Surrogate-model predictions

* cubic MnO(100) on a cubic ZnSe₂(100) substrate: ML-estimated r2SCAN+rVV10 W_sep 0.67 J/m2
* L21 Co₂FeAl(111) on a B2 TbMg(111) substrate: ML-estimated r2SCAN+rVV10 W_sep 3.27 J/m2